Estimates from a network trained on simulations for real and hypothetical materials.

## K3AlSe3 (P21/c, monoclinic)
ML-HSE results
estimated least direct gap: 3.57 eV

## Na3CeBi2Se6 (C2/m, monoclinic)
ML-r2SCAN+rVV10 results
estimated least direct gap: 0.87 eV

## Ra4ZrRu3O12 (R-3m, rhombohedral)
ML-r²SCAN results
estimated least direct gap: 0.35 eV

## Pr2ScGaO6 (P21/c, monoclinic)
ML-HSE results
remark: 4f levels left out
estimated least direct gap: 6.27 eV